| crystal | space group | theory | E_f [eV/atom] |
|---|---|---|---|
| CoTh5Se4 | I4/m, no. 87 | ML-DFT-r2SCAN | -1.4 |
| CsK4GaO4 | Pbca, no. 61 | ML-DFT-r2SCAN | -1.6 |